Estimated by a model fitted to DFT

1. 4H-SiC (space group P63mc), Sn on C's site next to vanadium (V, which isn't a vacancy) on Si's site: ML-predicted HSE06 E_b for Sn_C^0 + vanadium_Si^+ → (Sn_C–vanadium_Si)^+ (> 0 is attractive) 1.28 eV
2. 2H-WS2 (space group P63/mmc), Ga substituting for W immediately neighbouring the S_i defect: surrogate HSE06 binding energy (positive if they attract) (Ga_W(0) + S_i(0) → Ga_W–S_i(0)) 0.65 eV
3. rhombohedral perovskite LaAlO3, Co at an interstitial site and a vacancy left by a missing Al atom side by side: ML-estimated HSE06 complex binding energy with E_F at the valence band's top 1.14 eV
4. polar orthorhombic HfO2, complex of substitutional F on the O sublattice and Se in place of one O atom: ML-predicted HSE06 association energy for F_O(+1) + Se_O(+6) → F_O–Se_O(+7) -0.83 eV
5. wurtzite AlN, Ta at a site normally held by Al next to an extra N atom between lattice sites: estimated HSE06 pair binding energy for a Fermi level at the valence band's top -1.96 eV
6. beta-Si3N4 (space group P63/m), Ge on Si's site next to In on Si's site: ML-estimated HSE06 stabilization energy of the pair in Ge_Si(-2) + In_Si(-1) → Ge_Si–In_Si(-3) -0.72 eV
7. c-In2O3, Sc_In-W_In pair: estimated HSE06 charge-conserving binding energy for Sc_In(0) + W_In(+3) → Sc_In–W_In(+3) 0.16 eV
8. diamond-cubic Ge (space group Fd-3m), nearest-neighbour pair of the H interstitial and a single Br atom replacing Ge: surrogate HSE06 charge-conserving binding energy for Br_Ge(+1) + H_i(+1) → Br_Ge–H_i(+2) 1.5 eV
9. fluorite CaF2, Li_Ca-Si_Ca complex: ML-predicted HSE06 binding energy (positive if they attract) (Li_Ca(0) + Si_Ca(+2) → Li_Ca–Si_Ca(+2)) 0.67 eV
10. TaC, substitutional Cl on the Ta sublattice diffusing with a Ta vacancy, rock-salt: surrogate r2SCAN long-range migration barrier 4.9 eV
11. monoclinic ZrO2, In on Zr's site next to Ti on Zr's site: ML-HSE06 binding energy (positive if they attract) (In_Zr(-1) + Ti_Zr(-1) → In_Zr–Ti_Zr(-2)) -0.13 eV
12. CuAu-I ordered InGaAs2, Nb_In-V_In complex, an ordered alloy: ML-estimated HSE06 (remark: shallow levels aren't counted) 0/-1 level, VBM-referenced 0.58 eV